Neural-network predictions for materials that may not exist:

ML-r²SCAN+rVV10 run on La8Ti6Ag3HgIr4 (Amm2) finished: free-carrier plasma frequency = 1.91 eV
ML-r2SCAN meta-GGA run on GaMgPd2 (I4/mmm, tetragonal) finished: free-carrier plasma frequency = 7.26 eV
ML-r²SCAN+rVV10 run on In4AsSe3 (I4/mmm) finished: free-carrier plasma frequency = 5.99 eV
ML-r2SCAN meta-GGA run on Ba2PReO6 (Fm-3m) finished: free-carrier plasma frequency = 2.16 eV
ML-r²SCAN+rVV10 run on Ba4NiCo2Zn (Pmn21) finished: free-carrier plasma frequency = 1.36 eV
ML-r2SCAN meta-GGA run on Y2MnNi3Al4 (P-4m2) finished: free-carrier plasma frequency = 3.39 eV
ML-r2SCAN meta-GGA run on FeAlGe2 (Cmce) finished: free-carrier plasma frequency = 2.76 eV
ML-r2SCAN meta-GGA run on CaCu3S4 (Pm-3n, cubic) finished: free-carrier plasma frequency = 2.78 eV
ML-r²SCAN+rVV10 run on Ca2SbSe6 (C2/m) finished: free-carrier plasma frequency = 2.15 eV
ML-r2SCAN meta-GGA run on Ac10Sb3Se3 (P-62m, hexagonal) finished: ħω_p (r²SCAN) = 2.34 eV
ML-r2SCAN meta-GGA run on CoNi5Zn4 (P4/mmm) finished: free-carrier plasma frequency = 5.39 eV
ML-r2SCAN meta-GGA run on La4Pd12In (C2/m) finished: free-carrier plasma frequency = 2.85 eV
ML-r²SCAN+U run on Ba2PTe5 (I41md, tetragonal) finished: free-carrier plasma frequency = 4.44 eV
ML-r2SCAN meta-GGA run on AlScTc (I4mm, tetragonal) finished: free-carrier plasma frequency = 3.90 eV
ML-r2SCAN meta-GGA run on CaIrO3 (Cmcm) finished: free-carrier plasma frequency = 1.54 eV
ML-r2SCAN meta-GGA run on VFe24Mo9W2 (R3) finished: free-carrier plasma frequency = 2.47 eV
ML-r2SCAN meta-GGA run on C5TaTi4 (I4/mmm, tetragonal) finished: free-carrier plasma frequency = 4.69 eV
ML-r²SCAN+rVV10 run on LaSnTe4 (P2/m) finished: free-carrier plasma frequency = 2.67 eV
ML-r2SCAN meta-GGA run on CrGe4Pt3Y2 (P-4m2, tetragonal) finished: free-carrier plasma frequency = 3.39 eV
ML-r2SCAN meta-GGA run on FePd2Sc3 (P4/mmm, tetragonal) finished: free-carrier plasma frequency = 4.87 eV
ML-r2SCAN meta-GGA run on C4HfTa5 (C2/m, monoclinic) finished: free-carrier plasma frequency = 3.18 eV
ML-r2SCAN meta-GGA run on AuLaNi (P21/c, monoclinic) finished: free-carrier plasma frequency = 2.70 eV
ML-r2SCAN meta-GGA run on Ca4Cu2Si5Y2Zr12 (P-62m, hexagonal) finished: free-carrier plasma frequency = 1.91 eV
ML-r²SCAN, from the Fermi surface run on AsCoCr (Pnma, orthorhombic) finished: average plasma frequency ω_p = 1.57 eV